Surrogate-model predictions

crystal  method  remark  work of separation [J/m2]
β-Ta2N(0001)/rhombohedral NaRhO2(0001)  ML-r²SCAN+rVV10  this method failed a lab check: work of separation  1.2